Within ML-r²SCAN, In4Fe2Ra6O15 in P2/c, no. 13 is found to have a high-frequency dielectric constant of 4.5.